{"compound": "Pt5Ga3 on AlN(0001)", "method": "ML-r²SCAN with HSE06 band edges", "remark": "this method failed a lab check", "n-type Schottky barrier [eV]": 3.10}